Values estimated by a neural network for possibly hypothetical materials

Within ML-r2SCAN+rVV10, BL BiTaTe3 (remark: this method failed a lab check) is found to have a work of separation W_sep of 0.329 J/m2.
Within ML-r2SCAN+rVV10, bilayer TiSiTe (remark: this method failed a lab check) is found to have a work of separation W_sep of 0.459 J/m2.
BL MnI2 was studied in ML-r2SCAN+rVV10 (remark: this method failed a lab check), where its work of separation W_sep equals 0.198 J/m2.
BL Sb2Se was studied in ML-r2SCAN+rVV10 (remark: this method failed a lab check), where its work of separation W_sep equals 0.390 J/m2.
BL Nb2PtTe6 was studied in ML-r2SCAN+rVV10 (remark: this method failed a lab check), where its work of separation W_sep equals 0.357 J/m2.
Within ML-r2SCAN+rVV10, bilayer MnSe2 (remark: this method failed a lab check) is found to have a work of separation W_sep of 0.316 J/m2.
BL Ti2PTe2 was studied in ML-r2SCAN+rVV10 (remark: this method failed a lab check), where its work of separation W_sep equals 0.371 J/m2.
Within ML-r2SCAN+rVV10, bilayer AlSiSe3 (remark: this method failed a lab check) is found to have a work of separation W_sep of 0.246 J/m2.
bilayer Ga2SeTe2 was studied in ML-r2SCAN+rVV10 (remark: this method failed a lab check), where its work of separation W_sep equals 0.253 J/m2.
Within ML-r2SCAN+rVV10, BL MnSb2F12 (remark: this method failed a lab check) is found to have a work of separation W_sep of 0.279 J/m2.
BL TaNi2S2 was studied in ML-r2SCAN+rVV10 (remark: this method failed a lab check), where its work of separation W_sep equals 0.379 J/m2.
Within ML-r2SCAN+rVV10, the SiCl bilayer (space group No. 194) (remark: this method failed a lab check) is found to have a work of separation W_sep of 0.169 J/m2.
Within ML-r2SCAN+rVV10, bilayer ThOBr2 (remark: this method failed a lab check) is found to have a work of separation W_sep of 0.274 J/m2.
Within ML-r2SCAN+rVV10, bilayer InSiSe3 (remark: this method failed a lab check) is found to have a work of separation W_sep of 0.251 J/m2.
BL FeI2 was studied in ML-r2SCAN+rVV10 (remark: this method failed a lab check), where its work of separation W_sep equals 0.216 J/m2.
Within ML-r2SCAN+rVV10, BL CdTe (remark: this method failed a lab check) is found to have a work of separation W_sep of 0.273 J/m2.